Estimates, from a fitted model

For each compound: ML-estimated room-temperature thermal conductivity [W/m·K]; ML-estimated atomic volume [Å³]; ML-estimated thermal expansion coefficient [ppm/°C]
W2CCl16 0.96, 26, 33
K2Ba6O7 1.29, 22, 18
CsV3I7 0.76, 36, 27
Na3.8K0.2GeO4 2.14, 13.9, 21
PmRu 38.4, 21, 10
SrSbF7 1.55, 14.8, 18
Cs9I13Pb2 0.334, 51, 39
TmAG 8.9, 10.6, 7.4